Machine-learning estimates, not calculations

HfO2 [Pca2_1], Ti_Hf–Cd_Hf complex / estimated DFT-HSE06 / pair binding energy for Cd_Hf^{-1} + Ti_Hf^{0} → (Cd_Hf-Ti_Hf)^{-1} (positive if bound) 0.28 eV